Surrogate-model predictions

formula, theory, ideal work of separation [J/m2]
P3121 GeO2(10-11) on P63/mmc BaNiO3(11-20), estimated r²SCAN+rVV10, 1.47
Pmn21 WTe2(001) on I4/mmm NbGa3(101), estimated r²SCAN+rVV10, 0.84